At the ML-r2SCAN level, Fe3CoZr2 in P63/mmc, No. 194 shows a plasma frequency of 2.88 eV.